At the ML-r²SCAN+rVV10 with HSE06 band edges level, the RuAl(110)/SiC(110) (zinc blende type) interface shows a Schottky barrier Φn of 0.68 eV.
According to ML-r²SCAN+rVV10 with HSE06 band edges, the Rh(111)/Sr-terminated orthorhombic perovskite-structured SrHfO3(010) interface has a Schottky barrier Φn of 2.81 eV.
At the ML-r²SCAN+rVV10 with HSE06 band edges level, the Ir(111)/rock salt-structured BaO(001) interface shows a Schottky barrier Φn of 2.08 eV.
At the ML-r²SCAN+rVV10 with HSE06 band edges level, the Rh(111)/M′-fergusonite-structured YTaO4(−111) interface shows a Schottky barrier Φn of 2.27 eV.
According to ML-r²SCAN+rVV10 with HSE06 band edges, the Mg(0001)/wurtzite-structured ZnO(10−10) interface has a Schottky barrier Φn of -0.36 eV.
According to ML-r²SCAN+rVV10 with HSE06 band edges, the Pt(111)/β-YF3-structured YF3(001) interface has a Schottky barrier Φn of 5.49 eV.
According to ML-r²SCAN+rVV10 with HSE06 band edges, the Na(110)/rutile-structured ZnF2(110) interface has a Schottky barrier Φn of 0.37 eV.
According to ML-r²SCAN+rVV10 with HSE06 band edges, the Na(110)/Zr-terminated orthorhombic perovskite-structured SrZrO3(101) interface has a Schottky barrier Φn of 0.54 eV.
According to ML-r²SCAN+rVV10 with HSE06 band edges, the La(111)/Li-terminated γ-LiAlO2-structured LiAlO2(101) interface has a Schottky barrier Φn of 1.27 eV.
According to ML-r²SCAN+rVV10 with HSE06 band edges, Ru(0001) on ZnGa2O4(001) (spinel structure) has a Schottky barrier Φn of 1.16 eV.
According to ML-r²SCAN+rVV10 with HSE06 band edges, the Pd(111)/rutile-structured ZnF2(110) interface has a Schottky barrier Φn of 1.90 eV.
At the ML-r²SCAN+rVV10 with HSE06 band edges level, the RuAl(110)/lithium niobate-structured LiTaO3(11−20) interface shows a Schottky barrier Φn of 1.49 eV.